# Output of a DFT surrogate for real and hypothetical materials

Formula; Symmetry; Method; k-linear spin-splitting coefficient of the valence band [eV Å]
Ag24Sb7AsS32; Cm; ML-r2SCAN+SOC; 0.0928
Cs6Br5F; C2/m; ML-r2SCAN+SOC; 0.0000